Approximate values from a learned model for possibly hypothetical materials (not simulated directly):

NbN(100)–monolayer α-In$_2$Se$_3$ (octahedral In down) interface
functional: ML-r2SCAN+rVV10
unrelaxed work of separation: 1.88 J/m²

Ta(110)–monolayer antimonene interface
functional: ML-r2SCAN+rVV10
unrelaxed work of separation: 1.82 J/m²

Hf(0001)–monolayer Bi$_2$Te$_3$ interface
functional: ML-r2SCAN+rVV10
unrelaxed work of separation: 3.29 J/m²

NbSe$_2$–monolayer PbI$_2$ interface
functional: ML-r2SCAN+rVV10
unrelaxed work of separation: 0.20 J/m²